Learned estimates of DFT results (not simulated directly).

With ML-DFT-r2SCAN, we obtain for orthorhombic Ba1 I1 O3 V1 (space group No. 62) (at T = 300 K) a c-axis phonon thermal conductivity k_ph of 1.33 W/(m K).

With ML-r2SCAN with HSE06 band edges, we obtain for Si at the N position in monoclinic Ba3 F3 N1 (space group No. 11) (remark: further charges may be stable) a (0/1−) level's depth below the conduction band minimum of 0.59 eV.